ML-r2SCAN+rVV10 with HSE06 band edges predicts that antisite Sb on the Te sublattice in CaLaSbTe (R3m, #160) (in the growth environment that most promotes this defect) (remark: further charges may be stable) has a defect formation enthalpy with the Fermi energy at midgap of -0.1 eV.